Machine-learning estimates for materials that may not exist (not simulated directly)

formula & symmetry & case & functional & result \\
\hline
BaMgGa & C2/m & - & ML-r²SCAN & smallest principal plasma frequency 2.3 eV \\
ScTiSbO6 & P-31c & at 300 K & ML-r²SCAN & phononic part of the thermal conductivity 8 W m-1 K-1 \\